Surrogate-model predictions

Compound	Space group	Case	Method	Remark	Result
monoclinic hafnia	-	Ca–Ca complex (Ca_Hf–Ca_Hf)	ML-predicted HSE	-	binding energy of the complex (isolated defects minus complex) for Ca_Hf^{1-} + Ca_Hf^{0} -> (Ca_Hf–Ca_Hf)^{1-} 1.07 eV
garnet YAG	-	interstitial Lu diffusion, q=+3	ML-estimated HSE	-	migration barrier 1.38 eV
indium phosphide	-	Cl–O complex (Cl_P–O_P)	ML-estimated HSE	-	binding energy of the complex (isolated defects minus complex) for Cl_P^{0} + O_P^{0} -> (Cl_P–O_P)^{0} 0.52 eV
HfZrO4	Pc	N on O's site next to Y on Hf's site, an ordered alloy	ML-HSE	shallow levels aren't counted	(0/2−) defect level below the bottom of the conduction band 3.41 eV
monoclinic zirconium dioxide	-	diffusion of the Zn_Zr-v_Zr complex, q=-6	ML-predicted r²SCAN	-	migration barrier 2.26 eV
sinoite (disilicon dinitride oxide)	-	vacancy–vacancy complex (v_N–v_N)	ML-HSE	-	binding energy of the complex (isolated defects minus complex) for v_N^{0} + v_N^{0} -> (v_N–v_N)^{0} 1.53 eV
aluminum arsenide	-	I–N complex (I_As–N_i)	ML-estimated HSE	-	binding energy of the complex (isolated defects minus complex) for I_As^{2+} + N_i^{1-} -> (I_As–N_i)^{1+} 1.17 eV
gallium nitride	-	B–W complex (B_Ga–W_Ga)	surrogate HSE	-	binding energy of the complex (isolated defects minus complex) for neutral defects 0.27 eV
rutile tin dioxide	-	interstitial C diffusion, q=-2	estimated r²SCAN	-	migration barrier 1.49 eV
zinc-blende silicon carbide	-	Sn–Sr complex (Sn_C–Sr_Si)	ML-estimated HSE	shallow levels aren't counted	(0/1−) defect level above the top of the valence band 1.76 eV
2H-molybdenum disulphide	-	Li–Ta complex (Li_Mo–Ta_Mo)	ML-estimated HSE	-	binding energy of the complex (isolated defects minus complex) for Li_Mo^{0} + Ta_Mo^{1-} + h⁺ -> (Li_Mo–Ta_Mo)^{0} 0.47 eV
c-indium(III) oxide	-	Cl–Sb complex (Cl_O–Sb_In)	ML-predicted HSE	-	binding energy of the complex (isolated defects minus complex) for EF at the CBM -0.79 eV
alpha-Al2O3	R-3c	Ga on Al's site next to In on Al's site	surrogate HSE	-	binding energy of the complex (isolated defects minus complex) for Ga_Al^{0} + In_Al^{0} -> (Ga_Al–In_Al)^{0} 0 eV
CuAu-I ordered In0.5Ga0.5As	-	W–Zr complex (W_In–Zr_Ga), alloy with ordered site occupancy	estimated HSE	-	binding energy of the complex (isolated defects minus complex) for W_In^{1+} + Zr_Ga^{1+} + e⁻ -> (W_In–Zr_Ga)^{1+} -0.09 eV
hafnium silicate	I4_1/amd	Al–W complex (Al_Si–W_Si)	ML-estimated HSE	-	binding energy of the complex (isolated defects minus complex) for Al_Si^{1-} + W_Si^{1+} -> (Al_Si–W_Si)^{0} 0.29 eV
2H-tungsten disulfide	-	Ca–Na complex (Ca_W–Na_i)	ML-HSE	-	binding energy of the complex (isolated defects minus complex) for EF at the VBM 0.48 eV
diamond-cubic Ge	Fd-3m	C on Ge's site next to Te on Ge's site	surrogate HSE	-	binding energy of the complex (isolated defects minus complex) for EF at the VBM -0.21 eV
2H-WSe2	P63/mmc	Ca on W's site next to Ge on W's site	ML-predicted HSE	shallow levels aren't counted	(2−/3−) defect level above the top of the valence band 1.29 eV
zinc oxide	-	Sc–vacancy complex (Sc_Zn–v_O)	surrogate HSE	-	binding energy of the complex (isolated defects minus complex) for Sc_Zn^{1+} + v_O^{2+} -> (Sc_Zn–v_O)^{3+} -1.25 eV
wurtzite AlN	P63mc	Si on N's site next to interstitial N	ML-HSE	-	binding energy of the complex (isolated defects minus complex) for Si_N^{1-} + N_i^{1-} -> (Si_N–N_i)^{2-} 0.36 eV
zinc-blende GaAs	F-43m	B on Ga's site next to interstitial vanadium (V, which isn't a vacancy)	surrogate HSE	shallow levels aren't counted	(1+/0) defect level above the top of the valence band 1.08 eV
alpha-quartz silica	P3_221	I–Sr complex (I_O–Sr_Si)	estimated HSE	shallow levels aren't counted	(1−/2−) defect level above the top of the valence band 7.71 eV
C	Fd-3m	Ge on C's site next to Li on C's site	ML-HSE	-	binding energy of the complex (isolated defects minus complex) for Ge_C^{0} + Li_C^{1-} -> (Ge_C–Li_C)^{1-} 3.03 eV
zinc-blende Si0.5Ge0.5	F-43m	Y–vacancy complex (Y_Si–v_Si), alloy with ordered site occupancy	estimated HSE	shallow levels aren't counted	(1−/2−) defect level above the top of the valence band 0.74 eV
rhombohedral yttrium oxyfluoride	-	interstitial Fe diffusion, q=+2	surrogate r²SCAN	-	migration barrier 1.57 eV
β-gallium(III) oxide	-	C–N complex (C_O–N_O)	ML-estimated HSE	shallow levels aren't counted	(4+/3+) defect level above the top of the valence band 0.95 eV
C-type yttria	-	Fe–Zr complex (Fe_Y–Zr_Y)	surrogate HSE	-	binding energy of the complex (isolated defects minus complex) for Fe_Y^{1-} + Zr_Y^{0} -> (Fe_Y–Zr_Y)^{1-} 0.53 eV
cuprite (copper(I) oxide)	-	Ni–S complex (Ni_Cu–S_O)	ML-predicted HSE	shallow levels aren't counted	(1+/0) defect level above the top of the valence band 0.58 eV
gallium antimonide	-	As–In complex (As_Ga–In_Ga)	ML-predicted HSE	-	binding energy of the complex (isolated defects minus complex) for As_Ga^{1+} + In_Ga^{0} -> (As_Ga–In_Ga)^{1+} 0.05 eV
zinc-blende boron arsenide	-	interstitial Pt diffusion, q=0	ML-estimated HSE	-	migration barrier 1.3 eV
fluorite-type nickel disilicide	-	diffusion of the In_Si-v_Si complex	ML-r²SCAN	-	migration barrier 1.8 eV
silicon	-	Ag–Cr complex (Ag_Si–Cr_i)	ML-predicted HSE	-	binding energy of the complex (isolated defects minus complex) for neutral defects 1.76 eV